Values estimated by a neural network for known or invented materials (not calculations).

According to ML-r2SCAN meta-GGA, IrZn₂Au [P2₁/m, No. 11] has a 44 component of the elastic stiffness tensor in Voigt notation of 64.9 GPa. At the ML-r2SCAN meta-GGA level, Rb2Hf(PO4)2 [P-3] shows a 44 component of the elastic stiffness tensor in Voigt notation of 21.7 GPa. At the ML-r2SCAN+rVV10 level, Sr2MnZrTe5 [Cmc21] shows a 44 component of the elastic stiffness tensor in Voigt notation of 14.2 GPa. According to ML-r2SCAN meta-GGA, ordered ScIn₀.₅Ga₃.₅Ge₂ [P-43m, No. 215] has a 44 component of the elastic stiffness tensor in Voigt notation of 25.5 GPa. At the ML-r2SCAN meta-GGA level, Sr₂Ca₄Hf₃Cu₃Se₁₅ [Cmc2₁, No. 36] shows a 44 component of the elastic stiffness tensor in Voigt notation of 16.9 GPa. At the ML-r2SCAN meta-GGA level, YPd₄P₁₂ [Im-3, No. 204] shows a 44 component of the elastic stiffness tensor in Voigt notation of 40.7 GPa. At the ML-r2SCAN+rVV10 level, MgAl3(NO2)F12 [R-3m] shows a 44 component of the elastic stiffness tensor in Voigt notation of 32.5 GPa. According to ML-r2SCAN meta-GGA, YCa₂In₄ [P4/mmm, No. 123] has a 44 component of the elastic stiffness tensor in Voigt notation of 37.6 GPa. At the ML-r2SCAN meta-GGA level, Sr3AlP3 [Cmce] shows a 44 component of the elastic stiffness tensor in Voigt notation of 26.6 GPa. According to ML-r2SCAN meta-GGA, HfAs₈O₁₈ [C2/c, No. 15] has a 44 component of the elastic stiffness tensor in Voigt notation of 34.9 GPa. At the ML-r2SCAN meta-GGA level, Ca₄FeNi₄AsP₂ [Pmc2₁, No. 26] shows a 44 component of the elastic stiffness tensor in Voigt notation of 48.6 GPa. According to ML-r2SCAN meta-GGA, SrIn2N2 [R-3m] has a 44 component of the elastic stiffness tensor in Voigt notation of 53.9 GPa. According to ML-r2SCAN meta-GGA, Li₃BaSn₂ [C2/m, No. 12] has a 44 component of the elastic stiffness tensor in Voigt notation of 22.8 GPa. According to ML-r2SCAN meta-GGA, Mn₂Rh₆Ag [C2/m, No. 12] has a 44 component of the elastic stiffness tensor in Voigt notation of 114.8 GPa. At the ML-r2SCAN meta-GGA level, BaAuSnGa2 [I-4m2] shows a 44 component of the elastic stiffness tensor in Voigt notation of 27.3 GPa. According to ML-r2SCAN+rVV10, Ba₃YP [C2/m, No. 12] has a 44 component of the elastic stiffness tensor in Voigt notation of 7.2 GPa. At the ML-r2SCAN meta-GGA level, YCu₄Ga₃ [R-3m, No. 166] shows a 44 component of the elastic stiffness tensor in Voigt notation of 39.3 GPa. At the ML-r2SCAN meta-GGA level, K₄V₂Bi₄S₂O₁₁ [C2/m, No. 12] shows a 44 component of the elastic stiffness tensor in Voigt notation of 16.9 GPa. At the ML-r2SCAN meta-GGA level, Lu₂MgAu₄Pd [R-3m, No. 166] shows a 44 component of the elastic stiffness tensor in Voigt notation of 25.0 GPa. At the ML-r2SCAN meta-GGA level, Mn4AuAlC2 [P-6m2] shows a 44 component of the elastic stiffness tensor in Voigt notation of 81.9 GPa. According to ML-r2SCAN+rVV10, Sr₂Mg(BO₃)₂ [C2/m, No. 12] has a 44 component of the elastic stiffness tensor in Voigt notation of 36.6 GPa. At the ML-r2SCAN meta-GGA level, TaMo₃ [Pm-3n, No. 223] shows a 44 component of the elastic stiffness tensor in Voigt notation of 78.9 GPa. At the ML-r2SCAN meta-GGA level, Sc₅Fe₆Zn [Immm, No. 71] shows a 44 component of the elastic stiffness tensor in Voigt notation of 37.7 GPa. At the ML-r2SCAN meta-GGA level, Ca₅GaNi₄ [Immm, No. 71] shows a 44 component of the elastic stiffness tensor in Voigt notation of 21.6 GPa. According to ML-r2SCAN+U, Ba₄Y₂Cu₅GaO₁₄ [Cmmm, No. 65] has a 44 component of the elastic stiffness tensor in Voigt notation of 46.3 GPa. At the ML-r2SCAN meta-GGA level, Y2Cu4Ga3Fe [P-4m2] shows a 44 component of the elastic stiffness tensor in Voigt notation of 44.7 GPa. At the ML-r2SCAN meta-GGA level, Sr₈SnIn₂ [C2/m, No. 12] shows a 44 component of the elastic stiffness tensor in Voigt notation of 17.3 GPa. According to ML-r2SCAN meta-GGA, KMnIn₃ [I-4m2, No. 119] has a 44 component of the elastic stiffness tensor in Voigt notation of 21.4 GPa. At the ML-r2SCAN meta-GGA level, Hf₂ScIn₅Ni₂Ir₁₀ [Immm, No. 71] shows a 44 component of the elastic stiffness tensor in Voigt notation of 103.6 GPa. At the ML-r2SCAN meta-GGA level, SrIr4ZnGa2 [P4/mmm] shows a 44 component of the elastic stiffness tensor in Voigt notation of 59.6 GPa. According to ML-r2SCAN meta-GGA, CrMnSiB₂ [Amm2, No. 38] has a 44 component of the elastic stiffness tensor in Voigt notation of 175.9 GPa. At the ML-r2SCAN meta-GGA level, Ca₉Ge₅ [R32, No. 155] shows a 44 component of the elastic stiffness tensor in Voigt notation of 25.8 GPa.